Surrogate-model predictions

At the ML-predicted r2SCAN+rVV10 level, Ia-3 Y2O3(110) on P2/c Lu2WO6(001) shows an interface separation energy of 2.67 J/m². At the ML-predicted r2SCAN+rVV10 level, Im-3m Ta(110) on Pm-3m NdHg(110) shows an interface separation energy of 2.78 J/m². At the ML-predicted r2SCAN+rVV10 level, Al(111) on top of CaO(001) (rock salt structure) (remark: this method failed a lab check: a work of adhesion's change between two substrates) shows a work of interfacial separation per unit area of 0.94 J/m². At the ML-predicted r2SCAN+rVV10 level, a hexagonal Tc(101̄0)/cubic BP(100) stack (remark: this method failed a lab check: work of separation) shows an interface separation energy of 4.56 J/m². At the ML-predicted r2SCAN+rVV10 level, a C49 HfGe₂(010)/cubic Fe₄N(111) stack shows an interface separation energy of 3.89 J/m². At the ML-predicted r2SCAN+rVV10 level, a rhombohedral Ti₅Al₂C₃(0001)/B2 NdCd(100) stack shows an interface separation energy of 2.86 J/m². At the ML-predicted r2SCAN+rVV10 level, a rhombohedral BaGeF₆(101̄0)/cubic CaO(100) stack shows an interface separation energy of 0.3 J/m². According to ML-predicted r2SCAN+rVV10, Cu(111) on top of Si-terminated RuSi(111) (caesium chloride structure) (remark: this method has passed no lab check, and failed one on pairs that react) has a work of interfacial separation per unit area of 3.16 J/m². At the ML-predicted r2SCAN+rVV10 level, a hexagonal Hf(101̄0)/orthorhombic Ti₆Ge₅(010) stack shows an interface separation energy of 3.61 J/m². At the ML-predicted r2SCAN+rVV10 level, a tetragonal Ba₂OTe(001)/orthorhombic Ba₂ZnBi₂(010) stack shows an interface separation energy of 0.63 J/m². According to ML-predicted r2SCAN+rVV10, a trigonal Co₂AlSi₂(112̄0)/monoclinic HgCdO₂(100) stack (remark: this method failed a lab check: work of separation) has an interface separation energy of 1.99 J/m². At the ML-predicted r2SCAN+rVV10 level, AgMg(110) on top of TaN-terminated Ta₂N(101̄1) (ε-Fe2N structure) (remark: this method has passed no lab check, and failed one on pairs that react) shows a work of interfacial separation per unit area of 2.01 J/m². At the ML-predicted r2SCAN+rVV10 level, Ga(010) on MgF2(101) (rutile structure) (remark: this method failed a lab check: a work of adhesion's change between two substrates) shows a work of interfacial separation per unit area of 0.4 J/m². According to ML-predicted r2SCAN+rVV10, a face-centered cubic Pb(111)/rhombohedral KSmS₂(101̄4) stack (remark: this method failed a lab check: work of separation) has an interface separation energy of 0.47 J/m². According to ML-predicted r2SCAN+rVV10, Fd-3m YNi2(100) on Pnma ZrPtGe(100) has an interface separation energy of 3.42 J/m². According to ML-predicted r2SCAN+rVV10, a tetragonal BaNb₄O₆(001)/orthorhombic Y₃Ge₅(001) stack has an interface separation energy of 1.18 J/m². According to ML-predicted r2SCAN+rVV10, a tetragonal AuI(001)/tetragonal Cu₂HgSiTe₄(001) stack has an interface separation energy of 0.34 J/m². At the ML-predicted r2SCAN+rVV10 level, a NaCl-type ErAs(100)/trigonal Ag₂F(011̄1) stack shows an interface separation energy of 1.54 J/m². At the ML-predicted r2SCAN+rVV10 level, a cubic Rb₂PbCl₆(110)/cubic RbBr(100) stack shows an interface separation energy of 0.15 J/m². According to ML-predicted r2SCAN+rVV10, a tetragonal Ba₂Nb₅O₉(001)/cubic FeRh(100) stack has an interface separation energy of 3.34 J/m². At the ML-predicted r2SCAN+rVV10 level, a TiAl3-type NbGa₃(001)/tetragonal TaAs(001) stack shows an interface separation energy of 4.14 J/m². At the ML-predicted r2SCAN+rVV10 level, a CsCl-type YAg(110)/cubic V₃Sb(110) stack shows an interface separation energy of 3.26 J/m². At the ML-predicted r2SCAN+rVV10 level, a tetragonal PdHg(101)/rhombohedral TlSbTe₂(112̄0) stack (remark: this method failed a lab check: work of separation) shows an interface separation energy of 0.92 J/m². At the ML-predicted r2SCAN+rVV10 level, Pm-3m SrMnO3(110) on Pm-3m K3OI(100) shows an interface separation energy of 0.96 J/m². At the ML-predicted r2SCAN+rVV10 level, a hexagonal Hf(101̄0)/rhombohedral RbTbS₂(101̄1) stack (remark: this method failed a lab check: work of separation) shows an interface separation energy of 1.6 J/m². At the ML-predicted r2SCAN+rVV10 level, a tetragonal TmOI(001)/cubic CaSe(100) stack shows an interface separation energy of 0.23 J/m². According to ML-predicted r2SCAN+rVV10, a tetragonal MgF₂(110)/orthorhombic PtO₂(110) stack has an interface separation energy of 1.99 J/m². According to ML-predicted r2SCAN+rVV10, P42/mnm MoO2(001) on I-42m Zr3GeO8(001) (remark: this method failed a lab check: work of separation) has an interface separation energy of 2.73 J/m². According to ML-predicted r2SCAN+rVV10, a tetragonal CoSn₂(101)/trigonal Ti₃O(101̄1) stack has an interface separation energy of 3.38 J/m². At the ML-predicted r2SCAN+rVV10 level, a CuAu-I-type MnPt(001)/hexagonal WN(0001) stack shows an interface separation energy of 5.22 J/m². According to ML-predicted r2SCAN+rVV10, a monoclinic ZnV₂O₆(101̄)/orthorhombic InI(001) stack has an interface separation energy of 0.4 J/m². At the ML-predicted r2SCAN+rVV10 level, a sodalite-type Ca₄Al₆O₁₃(100)/stannite-type Cu₂CdGeTe₄(001) stack shows an interface separation energy of 0.53 J/m².